Estimates, from a fitted model

# ML-estimated Vickers hardness H_V [GPa]; ML-estimated bulk modulus [GPa]
Ni₅ErHoPrTbGd: 2.89 72
CuCeCaS₃: 2.60 61
HoAg2Si2: 3.59 100
CuGa₂RbS₄: 2.75 44.9
TlAsHgPbS₄: 0.81 27.9
ZrB: 20.3 175
Hf₀.₅₂Zr₀.₄₈B₂: 19.2 247
IrYB₂: 15.2 206
EuB2: 11.1 120
Y₀.₈Pr₀.₂Tc₂: 5.7 159
Hf₁.₄Nb₀.₆YN: 6.9 129
Rh₄CrTb: 4.99 184
I-4 Zn₀.₉₈Cu₀.₀₁Fe₀.₀₂Ag₁.₉₉SnS₄: 2.12 55
EuCuS₃Pb: 1.65 52
Pt₁.₆₉₉Ir₀.₀₁₂Fe₁.₃Ni₀.₉₆₂Cu₀.₀₂₇: 2.54 214
W₃Rh₆Ag₂CrO₂₂: 9.3 190
Lu₀.₉₇Ca₀.₀₃LaO₃: 7.9 152
FeNbC₆: 20.5 216
CrYOTe₂: 3.69 60
P4/nmm LiFeGe: 4.74 69
MnCoPd: 3.09 135
Ta₀.₅₈Mo₀.₄₂B₂: 23.8 308
Ti₀.₈₂V₀.₀₈Nb₀.₀₂Al₁.₀₈: 4.24 114
FeGd₃O₆: 8.2 148
NiSbO: 7.5 126
SeONBr: 1.05 12.5
Ir₂ZnHf: 7.1 238
Hf₇SiN₁₁: 21.6 244
ZnKH₄Cl₃O₂: 0.83 16.2
In₃Cs₅Se₇: 0.88 16.9
W₀.₈Mo₀.₂N₀.₉₄: 19.4 388
Ni₃Te: 3.37 132